Estimates, from a fitted model

Columns: ML-estimated formation energy [eV/atom]; ML-estimated thermal conductivity [W/mK]; ML-estimated Hill shear modulus [GPa]; ML-estimated highest phonon frequency [cm⁻¹]
BiSe0.27S0.73I: -0.39, 0.62, 12.3, 281
Sr2MgSO6: -2.77, 3.39, 72, 983
Ir0.5695Cr0.1005Se2: -0.38, 2.26, 39.3, 287
Ta2O: -1.38, 17.4, 122, 463
TbHg3: -0.46, 20.8, 19.4, 128
Tl0.15K0.85O3: -0.62, 1.05, 8.7, 1087
SbW2: 0.14, 14.0, 74, 239
Y9KRe4O28: -2.97, 2.94, 56, 883
BaEu5O6: -3.14, 1.79, 52, 284
TeS2: 0.00, 1.79, 11.8, 376
PmIr (Fm-3m): -0.65, 25.9, 32.4, 157
Ga1.96Si0.04O3: -2.28, 9.4, 80, 815
Ni2PdFe: -0.12, 111, 71, 269
BiP: -0.02, 7.7, 22.7, 276
Ti5Co6Ni2Ge5: -0.60, 5.4, 85, 326
SrAl2S4: -1.74, 2.29, 25.2, 508
Cs2La2Mn3O7: -2.57, 1.69, 35.1, 572
BiS0.17Se0.83I: -0.36, 0.57, 11.5, 237
CeP2O6Cl2: -2.67, 2.89, 19.7, 1210
MgTeH6O7: -1.39, 2.13, 33.8, 2982
Ta2AlCrO8: -3.01, 3.06, 108, 908
NbAl0.8Cu1.2: -0.27, 17.7, 77, 382
InCl3: -1.40, 1.69, 7.8, 309
Pt2YIn: -0.92, 22.5, 40.1, 184
Ca18LaFe3N16: -1.02, 3.60, 38.5, 731
W3V0.15Mo0.85: -0.02, 101, 151, 279
K2SnF6: -2.98, 2.62, 13.9, 576
Ca3In: -0.35, 6.4, 14.6, 186
Na8SiS6: -1.29, 1.47, 14.6, 500
RbNbTe2F2: -1.89, 0.99, 12.8, 438
Zn0.99Mn0.01O: -1.82, 30.4, 44.3, 552
PO2: -2.17, 5.0, 18.0, 1339